Predictions of a model fitted to DFT for materials that may not exist (not calculations)

an ML model of a learned potential gives amorphous As62Sb15S23 a dens. of 4.41 g/cm3. an ML model of a learned potential gives amorphous Si–Mg–Y–O (24.1 at.% Si, 9.6 at.% Mg, 3.3 at.% Y and 62.9 at.% O) a dens. of 2.68 g/cm3.